# A fitted model's guesses for known or invented materials (not calculations)

[ML-r2SCAN+rVV10] Y₀.₈₂Lu₀.₁₂Si₀.₀₆O₀.₆₁N₀.₆₁ glass (remark: a learned potential made the glass): E = 108 GPa
[ML-r2SCAN+rVV10] amorphous Hf37Zr32Al21Ta10 oxide (remark: a learned potential made the glass): E_form = -3.5 eV/atom
[ML-r2SCAN+U] Na₂SnCoV₂O₈ (P2₁/c): mh = 9 m_0
[ML-r2SCAN with HSE06's shift] Sb₅₇P₂₁S₂₂ glass (at.%) (remark: a learned potential made the glass; this method failed a lab check): predicted E_Tauc = 0.4 eV
[ML-r2SCAN] SrGeSi₂O₆ (Cmcm), (012) surface plane: ionisation energy = 5.7 eV
[ML-r2SCAN] C₆H₅N₃O₃ (P2₁/c), V(O)[0] center, oxygen-rich environment: E_form = 1.4 eV
[ML-r2SCAN] Cu₄Pd₆Pt₃ (P6₃/mcm): G = 54 GPa
[ML-r2SCAN] Mn₆RuIr (P4/m): intrinsic resistivity at 300 K = 29 uOhm cm
[ML-GW (G0W0@HSE06)] KCr₃Hg₃O₁₃ (Pmm2): predicted energy band gap = 3.2 eV
[ML-r2SCAN+rVV10 with HSE06 band edges] Ag(110) on top of rhombohedral Ga₂O₃(01-12) (remark: this method failed a lab check): Schottky barrier Φn = 1.0 eV
[ML-r2SCAN] Ge₃Pd₂S (R3m): compression modulus = 94 GPa
[ML-r2SCAN with HSE06's shift] Ta₂O₅–ZrO₂ glass (68.1 mol% Ta₂O₅, 31.9 mol% ZrO₂) (remark: a learned potential made the glass; this method failed a lab check): predicted E_Tauc = 4.7 eV
[ML-r2SCAN] Rb₄SeI₂ (Cmmm): G = 3.8 GPa
[ML-r2SCAN+rVV10 with HSE06 band edges] YSc₂In₃Se₆ (C2/m), Zr(Y) center, in the growth environment that most promotes this defect (remark: further charges may be stable): defect formation energy with EF halfway between the VBM and CBM = 0.5 eV
[ML-HSE06] Li₄Cr₃NiTe₆IrO₂₂ (P-1): predicted energy band gap = 2.6 eV
[ML-HSE06] BaSb₄Se₄S₄ (Cmcm): predicted energy band gap = 1.2 eV